At the ML-r2SCAN level, Ba4Al9Ni18Pd3Pt2 (F-43m) shows a wavelength at the reflectance minimum of 456 nm.
According to ML-r²SCAN+rVV10, cubic BeSc2Te4 (Fd-3m, cubic) has a wavelength at the reflectance minimum of 453 nm.
At the ML-r2SCAN level, cubic Sc3BeN (Pm-3m, cubic) shows a wavelength at the reflectance minimum of 625 nm.
According to ML-r2SCAN, cubic TiVCrLa (F-43m, cubic) has a wavelength at the reflectance minimum of 519 nm.
At the ML-r²SCAN+rVV10 level, Sr4Tb2Mg2CuRh2 (P-3) shows a wavelength at the reflectance minimum of 462 nm.
At the ML-r2SCAN level, hexagonal Ti2TeSe (P63/mmc, hexagonal) shows a wavelength at the reflectance minimum of 441 nm.
At the ML-r2SCAN level, TcMn4Os5 (I4/mcm) shows a wavelength at the reflectance minimum of 509 nm.
At the ML-r2SCAN level, monoclinic LaNiRhGe2 (C2, monoclinic) shows a wavelength at the reflectance minimum of 547 nm.
At the ML-r2SCAN level, hexagonal NbPdCu (P-6m2, hexagonal) shows a wavelength at the reflectance minimum of 614 nm.
According to ML-r2SCAN, TiAuGaAl (Amm2) has a wavelength at the reflectance minimum of 467 nm.
At the ML-r2SCAN level, Sc3Ru3GeP2 (P-62m) shows a wavelength at the reflectance minimum of 503 nm.
According to ML-r2SCAN, hexagonal NaNiMg (P-62m, hexagonal) has a wavelength at the reflectance minimum of 527 nm.